Machine-learning estimates, not calculations

monoclinic HfO2 [P21/c], complex of a Sc_Hf substitution and an extra, interstitial nitrogen atom / ML-predicted HSE06 / energy released by the reaction Sc_Hf(-1) + N_i(+3) → Sc_Hf–N_i(+2) 1.4 eV